Machine-learning estimates, not calculations

Ag(111) on SiC(110) (zinc blende structure) / estimated r2SCAN+rVV10 (remark: this method failed its lab check) / work of interfacial separation per unit area: 1.94 J/m^2
NbRh3(100) [Pm-3m]/yttrium oxyfluoride (0001) [R-3m] stack / estimated r2SCAN+rVV10 (remark: this method failed a lab check: work of separation) / interface separation energy: 0.7 J/m^2
niobium(100) [Im-3m]/InGaP2(100) [P-4m2] [zincblende (110)] stack / estimated r2SCAN+rVV10 (remark: this method failed a lab check: work of separation) / interface separation energy: 3.58 J/m^2
Pbam Ru5Si3(110) on Fm-3m HfO2(110) / estimated r2SCAN+rVV10 (remark: this method failed a lab check: work of separation) / interface separation energy: 1.66 J/m^2
Pd7Se4(010) [P21212]/zirconium ditelluride (0001) [P-3m1] stack / estimated r2SCAN+rVV10 / interface separation energy: 0.97 J/m^2
strontium titanate (110) [Pm-3m]/bismuth metasilicate (110) [Cmc21] stack / estimated r2SCAN+rVV10 / interface separation energy: 1.16 J/m^2
aluminum(110) [Fm-3m]/tantalum(V) nitride (001) [Cmcm] stack / estimated r2SCAN+rVV10 (remark: this method failed a lab check: work of separation) / interface separation energy: 1.8 J/m^2
Hf3Si2(100) [P4/mbm]/palladium(100) [Fm-3m] stack / estimated r2SCAN+rVV10 / interface separation energy: 5.04 J/m^2